Estimates, from a fitted model

Columns: ML-estimated formation enthalpy per atom [eV/atom]; ML-estimated Debye temperature θ_D [kelvins]
SrK2O2 | -2.02 336
ZrHo3I3O5 | -3.14 238
W2S5 | -0.68 238
Sn3Ge7 | 0.03 290
Zn10.29Co1.0374Ge1.6226 | -0.08 316
GaO | -1.99 375
Sn3Rb2 | -0.28 146
cubic Pt3La4 (I-43d) | -1.05 150
NaGeI3 | -0.74 128
CrTi2O6 | -2.91 672
Pb3Pt2 | -0.26 153
PtHg2F6 | -1.45 164
AgLiS3O10 | -1.46 291
Sc5Al3 | -0.48 422
Hg3CuI8 | -0.33 97.5
SiAg8Se6 | -0.23 151
TlFeCl4 | -1.11 153
BaBr2H12O6 | -1.27 261
SnMg2Te4 | -0.67 183
RbFeS2O8 | -1.77 365
ZrCo13 | -0.11 423
GaF | -1.82 269
RbNb(PO4)2 | -2.63 339
Zr3S10 | -1.55 297